| crystal | method | remark | electron injection barrier [eV] |
|---|---|---|---|
| Cu(100)/ML SnO junction | ML-r2SCAN+rVV10 with HSE06 band edges | this method failed a lab check | 1.59 |
| IrTe2/ML MoTe2 junction | ML-r2SCAN+rVV10 with HSE06 band edges | this method failed a lab check | 0.87 |
| monolayer h-BN on Cd(0001) | ML-r2SCAN+rVV10 with HSE06 band edges | this method failed a lab check | 2.42 |
| Ru(10-10)/ML SnSe2 junction | ML-r2SCAN+rVV10 with HSE06 band edges | this method failed a lab check | 0.38 |
| As(01-12)/ML HfS2 junction | ML-r2SCAN+rVV10 with HSE06 band edges | this method failed a lab check | 0.25 |
| Sn(101)/ML WSi2N4 junction | ML-r2SCAN+rVV10 with HSE06 band edges | this method failed a lab check | 1.09 |
| PtTe/ML MoSi2N4 junction | ML-r2SCAN+rVV10 with HSE06 band edges | this method failed a lab check | 1.08 |
| monolayer SnSe on Pd(100) | ML-r2SCAN+rVV10 with HSE06 band edges | this method failed a lab check | 0.62 |
| Ni(111)/ML h-BN junction | ML-r2SCAN+rVV10 with HSE06 band edges | this method failed a lab check | 2.07 |
| PdBi2/ML GeS junction | ML-r2SCAN+rVV10 with HSE06 band edges | this method failed a lab check | 0.83 |
| CoSi2(110)/ML PtS2 junction | ML-r2SCAN+rVV10 with HSE06 band edges | this method failed a lab check | 1.10 |
| Pb(100)/ML GaTe junction | ML-r2SCAN+rVV10 with HSE06 band edges | this method failed a lab check | 0.49 |